Output of a DFT surrogate for possibly hypothetical materials

Calculations on amorphous Se65Mg35 oxide with ML-DFT-r2SCAN (remark: a learned potential made the glass) yield an estimated energy gap including band tails of 3.22 eV.
Calculations on MgO–SiO₂–Al₂O₃ glass (60.5 mol% MgO, 31.4 mol% SiO₂, 8.1 mol% Al₂O₃) with ML-DFT-HSE06 (remark: a learned potential made the glass) yield an estimated energy gap including band tails of 5.11 eV.
Calculations on MgO–SiO₂–Al₂O₃–TiO₂ glass (46.7 mol% MgO, 35.6 mol% SiO₂, 11.1 mol% Al₂O₃, 6.7 mol% TiO₂) with ML-DFT-HSE06 (remark: a learned potential made the glass) yield an estimated energy gap including band tails of 4.85 eV.
Calculations on As₂₃Se₂₂S₅₅ glass (at.%) with ML-r²SCAN+D3 (remark: a learned potential made the glass) yield an estimated E_g excluding tail states of 1.95 eV.